Machine-learning estimates, not calculations

- rutile (TiO2), Hf_{Ti}-Ga_{Ti}: ML-predicted hybrid DFT (HSE06) (remark: shallow levels aren't counted) charge-state transition level (+/0) referenced to the VBM 0.29 eV
- cubic In2O3, W_{In}-Na_{In}: ML-hybrid DFT (HSE06) binding energy of the complex (> 0 is attractive) for EF = Ev + Eg/2 2.49 eV
- AlN, Ti_{Al}-Cl_{N}: ML-predicted hybrid DFT (HSE06) (remark: shallow levels aren't counted) charge-state transition level (0/-) referenced to the VBM 5.34 eV
- sapphire (Al2O3), Si_{Al}-Si_{Al}: ML-hybrid DFT (HSE06) (remark: shallow levels aren't counted) charge-state transition level (0/2-) under the CBM 1.21 eV
- α-quartz SiO2, Fe_{Si}-Be_{Si}: surrogate hybrid DFT (HSE06) (remark: shallow levels aren't counted) charge-state transition level (+/0) referenced to the VBM 0.71 eV
- garnet Y3Al5O12, C_{i} migration, +2 charge state: ML-predicted hybrid DFT (HSE06) migration barrier 1.32 eV
- InGaZnO4 [P2/m], V_{Zn}-P_{O}, ordered mixed crystal: ML-predicted hybrid DFT (HSE06) binding energy of the complex (> 0 is attractive) for P_{O} (q = +3) + V_{Zn} (q = -2) -> (P_{O}–V_{Zn}) (q = +1) 4.28 eV
- ordered Hf0.5Zr0.5O2 [Pc], W_{Hf}-Ti_{Hf}, ordered mixed crystal: ML-predicted hybrid DFT (HSE06) (remark: shallow levels aren't counted) charge-state transition level (4-/5-) referenced to the VBM 5.5 eV